Surrogate-model predictions

ML-r2SCAN+rVV10 gives Nb(110) on KTaO3(110) (cubic perovskite structure) (remark: this method failed a lab check: a work of adhesion's change between two substrates) a W_sep of 1.8 J m-2. ML-r2SCAN+rVV10 predicts that a PtGe (101)/Ag5SbS4 (010) junction (remark: this method failed a lab check: work of separation) has a W_sep of 1.34 J m-2.